Machine-learning estimates, not calculations

Fd-3m LiZn(110) on P4/mmm BaNb4O6(001) by estimated r2SCAN+rVV10 => work of separation 1.52 J/m²
hexagonal Zr(0001)/bcc K(111) interface by estimated r2SCAN+rVV10 => work of separation 0.99 J/m²
hexagonal WC(101̄0)/tetragonal TiAl(101) interface by estimated r2SCAN+rVV10 => work of separation 4.64 J/m²
monoclinic TaAs₂(201̄)/rock-salt PaN(100) interface by estimated r2SCAN+rVV10 => work of separation 2.56 J/m²
Sr(001)/YF₃(010) interface by estimated r2SCAN+rVV10 (remark: this method failed a lab check: a work of adhesion's change between two substrates) => work of separation 0.48 J/m²
Pm-3n Nb3Pt(111) on Fm-3m Cu(110) by estimated r2SCAN+rVV10 => work of separation 4.17 J/m²
δ-Ni₂Si(001)/orthorhombic Ge₂ON₂(100) interface by estimated r2SCAN+rVV10 (remark: this method failed a lab check: work of separation) => work of separation 2.87 J/m²
Pm-3m SrMg(111) on Pnma SrCaSi(100) by estimated r2SCAN+rVV10 (remark: this method failed a lab check: work of separation) => work of separation 1.08 J/m²
scheelite-type CaZnF₄(112)/orthorhombic Ag₂BaSnS₄(001) interface by estimated r2SCAN+rVV10 => work of separation 0.68 J/m²
tetragonal Nb₅Ge₃(110)/orthorhombic P₂O₅(100) interface by estimated r2SCAN+rVV10 (remark: this method failed a lab check: work of separation) => work of separation 0.87 J/m²
Pnma PbCl2(001) on R-3m B(10-11) by estimated r2SCAN+rVV10 => work of separation 1.56 J/m²
Ru(0001) on Ta2Si(101) (CuAl2 structure) by estimated r2SCAN+rVV10 (remark: this method has passed no lab check, and failed one on pairs that react) => work of separation 5.14 J/m²
tetragonal TiSb₂(110)/hexagonal TaSi₂(0001) interface by estimated r2SCAN+rVV10 => work of separation 2.4 J/m²
cubic BaMoO₃(111)/trigonal HfTe₂(0001) interface by estimated r2SCAN+rVV10 => work of separation 1.01 J/m²
tetragonal ZrAl₃(101)/cuprite Cu₂O(110) interface by estimated r2SCAN+rVV10 (remark: this method failed a lab check: work of separation) => work of separation 2.92 J/m²
hexagonal Ti(101̄0)/orthorhombic Li₂PdO₂(001) interface by estimated r2SCAN+rVV10 (remark: this method failed a lab check: work of separation) => work of separation 4.56 J/m²